Estimated by a model fitted to DFT

P-4m2 CdZnTe2 (100) [zincblende (110)] with an Im-3m W (110) overlayer
functional: ML-predicted r²SCAN+rVV10
remark: this method failed a lab check: work of separation
work of separation W_sep: 1.88 J/m²

R-3m Ti5Al2C3 (0001) with a Pmmn CuTe (001) overlayer
functional: ML-predicted r²SCAN+rVV10
work of separation W_sep: 2.41 J/m²

Pm-3m Ni3Ge(111) on R-3c InF3(01-12)
functional: ML-predicted r²SCAN+rVV10
remark: this method failed a lab check: work of separation
work of separation W_sep: 0.73 J/m²

P-6m2 WC(10-10) on Fm-3m Ir2P(100)
functional: ML-predicted r²SCAN+rVV10
work of separation W_sep: 6.36 J/m²

F-43m GaN (110) with a Fm-3m NbN (100) overlayer
functional: ML-predicted r²SCAN+rVV10
remark: this method failed a lab check: work of separation
work of separation W_sep: 2.23 J/m²

Pmmn RuB2 (100) with a Cmcm NiB (110) overlayer
functional: ML-predicted r²SCAN+rVV10
work of separation W_sep: 3.94 J/m²

P63/mcm Sc5Si3 (10-10) with a P4/mmm CoPt (101) overlayer
functional: ML-predicted r²SCAN+rVV10
work of separation W_sep: 4.13 J/m²

Fm-3m Pb (110) with a P42/mnm TaO2 (100) overlayer
functional: ML-predicted r²SCAN+rVV10
work of separation W_sep: 0.41 J/m²